{"formula": "crystalline CoN gate on a-Al2O3", "xc": "ML-r2SCAN", "remark": "a learned potential made the glass", "unrelaxed Wad [J/m²]": 1.3}
{"formula": "RaSb2Si3O12Te", "sg": "P-1", "case": "temperature: 300", "xc": "ML-r2SCAN", "isotopically pure average lattice thermal conductivity at room temperature (r2SCAN, BTE) [W m⁻¹ K⁻¹]": 1.9}
{"formula": "SrCuAs", "sg": "Pnma", "case": "(210) surface", "xc": "ML-r2SCAN", "ionization potential [eV]": 3.3}
{"formula": "Cd2PdCa", "sg": "Pnma", "xc": "ML-r2SCAN", "plasma energy ħω_p [eV]": 4.0}
{"formula": "WCaN3", "sg": "C2/m", "xc": "ML-r2SCAN", "conduction-band effective mass [m_e]": 1.5}
{"formula": "Na3Cu3As2", "sg": "R-3m", "case": "neutral As vacancy, As-rich", "xc": "ML-r2SCAN", "energy of formation [eV]": 3.0}
{"formula": "Ag3As11", "sg": "Cm", "xc": "ML-r2SCAN+rVV10", "conduction-band effective mass [m_e]": 0.23}
{"formula": "Cr3NiAg2Se8 (10-17)", "sg": "R-3m", "xc": "ML-r2SCAN", "Ead of O using r²SCAN [eV]": 0.8}
{"formula": "Hf6Al2IrAu6", "sg": "Cmmm", "xc": "ML-r2SCAN", "incompressibility [GPa]": 156}
{"formula": "Li dissolved in Cu at 900 K", "xc": "ML-r2SCAN", "grain-boundary segregation free energy ΔG_seg [eV]": -0.2}
{"formula": "O2Si2AsP3 (001)", "sg": "C2", "case": "from the bulk band edges", "xc": "ML-r2SCAN+rVV10", "ionization potential [eV]": 5.6}
{"formula": "glassy Sb0.31Te0.46S0.23", "xc": "ML-r2SCAN+D3", "remark": "a learned potential made the glass", "predicted Eg excluding tail states [eV]": 1.1}
{"formula": "Pt7IrMo", "sg": "Fmm2", "xc": "ML-r2SCAN", "predicted Eg [eV]": 0.0}
{"formula": "PaIr3", "sg": "Pm-3m", "case": "Pa and Ir on each other's sites, charge: 0", "xc": "ML-r2SCAN", "formation energy of a pair of neighbouring anti-site defects [eV]": 4.2}
{"formula": "Tl4Ge7Se3", "sg": "P-3m1", "xc": "ML-r2SCAN+rVV10", "incompressibility [GPa]": 37}
{"formula": "interface of La0.5Y0.5Al0.5Sc0.5O3 with NaSbO3 on a (001) SrTiO3 substrate", "xc": "an ML model of a dielectric-dependent hybrid with spin–orbit coupling", "remark": "this method failed a lab check", "conduction-band edge of NaSbO3 above that of La0.5Y0.5Al0.5Sc0.5O3 [eV]": -4.0}